| formula | space group | case | theory | remark | result |
|---|---|---|---|---|---|
| Ni2Co6Y3Ge13B4 | Amm2 | - | ML-r2SCAN | - | rigidity modulus 83 GPa |
| Mn5NiO12 | C2/m | - | ML-r2SCAN+U+rVV10 | - | electron effective mass 1.97 m_e |
| amorphous N61Sc24Nb15 oxide | - | - | ML-r2SCAN with HSE06's shift | a learned potential made the glass; this method failed a lab check | estimated optical gap E_opt from Tauc extrapolation 4.28 eV |
| α-In2Se3 monolayer (tetrahedral In down) in contact with Ti2CCl2 | - | - | ML-r2SCAN+rVV10 | - | unrelaxed W_sep 0.22 J/m² |
| Zr5Si3 deposited on c-BN(001) | - | - | ML-r2SCAN with HSE06 band edges | this method failed a lab check | n-SBH 3.13 eV |
| PdNi2Zr2 | P4/mbm | Pd/Ni site exchange, charge: 0 | ML-r2SCAN | - | ΔE for site exchange of a nearby atom pair 0.65 eV |
| β-Al0.75In0.25GaO3/β-In0.5Ga1.5O3 on β-Al0.25In0.25Ga1.5O3(010) | - | - | an ML model of a dielectric-dependent hybrid with spin–orbit coupling | this method failed a lab check | valence band offset ΔEv (positive if lower in the second layer) -0.01 eV |
| ordered In0.625Al0.375N | P-4 | - | ML-r2SCAN | - | estimated energy gap 1.18 eV |
| GaAs/In0.1875Al0.125Ga0.6875P on Ge(110) | - | - | ML-HSE06 with spin–orbit coupling | this method failed a lab check | conduction band offset ΔEc (positive if lower in the first layer) 0.25 eV |
| I4/mcm Ta2B(001) on P42/mnm ZnF2(100) | - | - | ML-r2SCAN+rVV10 with HSE06 band edges | this method failed a lab check | n-SBH 1.17 eV |
| amorphous MgO–SiO2–Al2O3–TiO2 (45.3 mol% MgO, 34.9 mol% SiO2, 16.3 mol% Al2O3, 3.5 mol% TiO2) | - | - | an ML model of a learned potential | - | density 2.72 g cm⁻³ |
| CaSiN2 | I-42d | temperature: 300 | ML-r2SCAN+rVV10 | - | directionally averaged lattice thermal conductivity κl at 300 K for a monoisotopic composition (Peierls–Boltzmann equation, r2SCAN) 9.1 W/mK |
| Zr | P6/mmm | dilute Ag solute | ML-r2SCAN | - | dissolution energy from the elemental solute 0.29 eV |
| Rh2Sb on 3C-SiC(110) | - | - | ML-r2SCAN with HSE06 band edges | this method failed a lab check | n-SBH 0.71 eV |
| amorphous As47Ge30Te23 | - | - | ML-r2SCAN+D3 | a learned potential made the glass | formation energy per atom 0.08 eV per atom |
| UCsCl5 | C2/c | - | ML-r2SCAN+U+rVV10 | - | bulk modulus 14.8 GPa |
| amorphous Ti0.61Ga0.39O1.25N0.37 | - | - | an ML model of a learned potential | - | density 4.54 g cm⁻³ |
| Al2Ir3Y | Cmmm | - | ML-r2SCAN | - | formation energy from the elements -0.99 eV per atom |
| CaLaTe4Rh2 | Cmcm | - | ML-r2SCAN+rVV10 | - | plasma energy 2.24 eV |
| Sr0.5Pb0.5Hf0.25Ti0.75O3/PbTiO3 on CaZr0.5Ge0.5O3(001) | - | - | an ML model of a dielectric-dependent hybrid with spin–orbit coupling | this method failed a lab check | conduction band offset ΔEc (positive if lower in the first layer) -0.07 eV |
| Ba2OSe (130) | Pmn21 | from the bulk band edges | ML-r2SCAN+rVV10 | - | ionization energy 3.75 eV |
| cubic CdSe(110)/Ni2Ge(100) interface, lattice match 2 | - | - | ML-r2SCAN+rVV10 | this method failed a lab check | work of separation 1.39 J/m² |
| Hf5U4P10 | C2/m | - | ML-r2SCAN | - | plasma energy 2.16 eV |
| Sr7MgZr4Si14O44 | Cc | - | ML-r2SCAN | - | bulk modulus 93 GPa |
| MoCa2SrN4 | Pbca | neutral N vacancy (V_{N}), N-rich | ML-r2SCAN | - | defect formation energy 3.39 eV |
| U2BaK5HO10 | P-1 | - | ML-r2SCAN | - | r2SCAN electronic dielectric constant 3.20 |
| CaPdO2 | P-3c1 | - | ML-HSE06 | - | estimated energy gap 2.72 eV |
| Ca3Y5S8 | R-3m | (01-15) surface | ML-RPBE | - | hydrogen adsorption energy calculated with the RPBE functional 0.03 eV |
| Ni3Al deposited on InAlP2(001) | - | - | ML-r2SCAN with HSE06 band edges | this method failed a lab check | n-SBH 1.09 eV |
| amorphous Lu33Sb31Si24P12 | - | - | ML-r2SCAN+rVV10 | a learned potential made the glass | density 7.48 g cm⁻³ |
| La | P63/mmc | dilute Sb impurity | ML-r2SCAN | - | dissolution energy from the elemental solute -2.39 eV |
| CrMn on amorphous HfSiO4 | - | - | ML-r2SCAN | a learned potential made the glass | rigid work of separation 1.75 J/m² |